Machine-learning estimates, not calculations

NbGa₃(101) [I4/mmm]/vanadium aluminum carbide (0001) [P6₃/mmc] interface / surrogate r2SCAN+rVV10 / work of separation per unit area 4.33 J/m^2
pentavanadium trisilicide (100) [I4/mcm]/ThGe(100) [Fm3̄m] interface / surrogate r2SCAN+rVV10 / work of separation per unit area 2.92 J/m^2
P63/mmc Os(0001) on P63/mmc Ta2AlC(0001) / surrogate r2SCAN+rVV10 / work of separation per unit area 6.22 J/m^2
Fm-3m La(110) on Pca21 ZrO2(100) / surrogate r2SCAN+rVV10 (remark: this method failed a lab check: work of separation) / work of separation per unit area 1.46 J/m^2